# Values estimated by a neural network for real and hypothetical materials (not simulated directly)

We ran ML-r²SCAN on Ag2ErGa (P4/mmm) and found that its reflectance R(λ_dip) is 52.3 %. We ran ML-r²SCAN on Co2GaIr (F-43m, No. 216) and found that its reflectance R(λ_dip) is 47.4 %.